Neural-network predictions for known or invented materials.

ML-DFT (r2SCAN) gives the Ti₂AlC/β-Ga₂O₃(001) contact an interface energy of -3.03 J/m².
ML-r2SCAN+rVV10 gives Ta-Al-La-O glass (cation ratio Ta:Al:La = 40:31:29) (remark: a learned potential made the glass) a Young's modulus of 97 GPa.
ML-r2SCAN+rVV10 gives rhombohedral KThAsSe (R3m) a formation energy of -1.60 eV/atom.
ML-DFT (r2SCAN) predicts that orthorhombic LaAsS₃ (Pna2₁) has a bulk modulus of 45.7 GPa.
an ML model of a learned potential predicts that amorphous As7Ge5Se71S17 has a density of 3.73 g/cm³.
ML-r2SCAN+rVV10 gives tetragonal Cs₂Ca₂TlPd₂Cl₁₇ (I4/mmm) a predicted band gap of 1.35 eV.
ML-DFT (r2SCAN) gives AlFe2AgP3Pt2 (P-62m) a formation energy of -0.34 eV/atom.
ML-r2SCAN with hybrid band edges gives the amorphous Mg₀.₈Al₀.₂O₁.₁/4H-SiC insulator-semiconductor interface (remark: a learned potential made the glass; this method failed a lab check) an electron barrier of 0.13 eV.
ML-r2SCAN with HSE06 band edges gives fluorine substituting for oxygen (F(O)) in triclinic In₄Sn₃O₁₂ (P1) (Δμ at the growth limit of lowest defect ΔHf) (remark: further charges may be stable) a formation energy with Fermi level in mid gap of -1.70 eV.
ML-r2SCAN+rVV10 with HSE06 band edges gives a Pb(111) coating on zircon-type YPO₄(100) an electron barrier of 3.32 eV.
ML-r2SCAN+rVV10 gives rhombohedral Sb₂TeO₂ (R3m) a static dielectric constant of 138.
ML-DFT (r2SCAN) predicts that non-crystalline cobalt-iron-boron-phosphorus (54 at.% Co, 9 at.% Fe, 29 at.% B and 8 at.% P) (remark: a learned potential made the glass) has a formation energy of -0.08 eV/atom.
ML-HSE06+SOC gives the ZnCdSe (Zn content 37.5%)/InP heterojunction (substrate: InP(110)) (remark: this method failed a lab check) an electron barrier from the first layer into the second of 0.13 eV.
ML-DFT (r2SCAN) gives the (103) surface of LaMgGe (P4/nmm) a work function of 3.18 eV.
ML-r2SCAN+rVV10 gives CaAc2MnIn4Se10 (R3m) a shear modulus of 16.7 GPa.
ML-r2SCAN+rVV10 predicts that monoclinic Ta₂O₄(CO₃) (P2₁/c) has an electron effective mass of 0.96 m_e.